Estimates from a network trained on simulations for materials that may not exist (not simulated directly).

With ML-r2SCAN, we obtain for hexagonal Gd3WO6(BO3) (P6_3, no. 173) (evaluated at temperature T = 300 K) a four-phonon share of heat-carrying phonon scattering in per cent of 5.9. With ML-r²SCAN+U, we obtain for orthorhombic KVMoO6 (Pnma, no. 62) (evaluated at temperature T = 300 K) a four-phonon share of heat-carrying phonon scattering in per cent of 18.6. With ML-r²SCAN+U, we obtain for orthorhombic Ba3MgGe4O12 (P2_12_12_1, no. 19) (evaluated at temperature T = 300 K) a four-phonon share of heat-carrying phonon scattering in per cent of 13.1. With ML-r2SCAN, we obtain for BaFe2TeO6 (C2/c) (at 300 K) a four-phonon share of heat-carrying phonon scattering in per cent of 12.2. Calculations on orthorhombic SrMn2V2O9 (Pnnm, no. 58) (evaluated at temperature T = 300 K) with ML-r²SCAN+U yield a four-phonon share of heat-carrying phonon scattering in per cent of 12.3. Calculations on triclinic CsNdS2 (P-1, no. 2) (evaluated at temperature T = 300 K) with ML-r²SCAN+rVV10 yield a four-phonon share of heat-carrying phonon scattering in per cent of 9.0. Calculations on rhombohedral Bi2Se2Te (R-3m, no. 166) (evaluated at temperature T = 300 K) with ML-r²SCAN+rVV10 yield a four-phonon share of heat-carrying phonon scattering in per cent of 7.8. Calculations on hexagonal MnNbP2O6 (P-6c2, no. 188) (evaluated at temperature T = 300 K) with ML-r²SCAN+U yield a four-phonon share of heat-carrying phonon scattering in per cent of 14.4. With ML-r2SCAN, we obtain for triclinic Hf4FeBi4Pd2Ru (P1, no. 1) (evaluated at temperature T = 300 K) a four-phonon share of heat-carrying phonon scattering in per cent of 4.04. With ML-r2SCAN, we obtain for monoclinic RbMoS2 (P2_1/m, no. 11) (evaluated at temperature T = 300 K) a four-phonon share of heat-carrying phonon scattering in per cent of 7.6. With ML-r2SCAN, we obtain for SrCa3Ge2 (Pmc21) (at 300 K) a four-phonon share of heat-carrying phonon scattering in per cent of 10.1. With ML-r2SCAN, we obtain for cubic yttrium nitride (YN) (Fm-3m, no. 225) (evaluated at temperature T = 300 K) a four-phonon share of heat-carrying phonon scattering in per cent of 8.8.